Values estimated by a neural network (not simulated directly)

Calculations on the Sn_Ga defect in AlGaO3 (Pna21) with ML-HSE06 (remark: further charges may be stable) yield a (+/0) defect level above the top of the valence band of 4.86 eV.
Calculations on Si on In's site in ZnInSiAs3 (Cm) with ML-HSE06 (remark: further charges may be stable) yield a (+/0) defect level above the top of the valence band of 0.89 eV.
Calculations on Pd on Bi's site in Ca5Bi3F (I4/mcm) with ML-r2SCAN+rVV10 with HSE06 band edges (remark: further charges may be stable) yield a (+/0) defect level above the top of the valence band of 0.01 eV.
Calculations on the Si_Ga defect in Ga3Cu3Te4Se2 (C2) with ML-DD-RSH-CAM (remark: further charges may be stable) yield a (+/0) defect level above the top of the valence band of 1.48 eV.
Calculations on Al on Zn's site in Zn3BeTe4 (I-42m) with ML-HSE06 (remark: further charges may be stable) yield a (+/0) defect level above the top of the valence band of 2.37 eV.
Calculations on interstitial Mg in MgZnBeO3 (Cmc21) with ML-r2SCAN with HSE06 band edges (remark: further charges may be stable) yield a (+/0) defect level above the top of the valence band of 4.47 eV.
Calculations on the F_S defect in Pd3P2S8 (P-3m1) with ML-HSE06 (remark: further charges may be stable) yield a (+/0) defect level above the top of the valence band of 1.92 eV.
Calculations on the Mo_V defect in VK3O3S (P21/m) with ML-DD-RSH-CAM (remark: further charges may be stable) yield a (+/0) defect level above the top of the valence band of 3.89 eV.
Calculations on the O_i defect in AlSb7P8O32 (Cm) with ML-HSE06 (remark: further charges may be stable) yield a (+/0) defect level above the top of the valence band of 0.99 eV.
Calculations on the W_Zn defect in ordered Mg0.25Cd0.5Zn0.25Se (I-4) with ML-r2SCAN+rVV10 with HSE06 band edges (remark: further charges may be stable) yield a (+/0) defect level above the top of the valence band of 1.72 eV.
Calculations on the O_i defect in B2O3 (Ia-3) with ML-HSE06 (remark: further charges may be stable) yield a (+/0) defect level above the top of the valence band of 1.04 eV.
With ML-HSE06, we obtain for the Cd_i defect in CdSe (P63mc) (remark: further charges may be stable) a (+/0) defect level above the top of the valence band of 1.57 eV.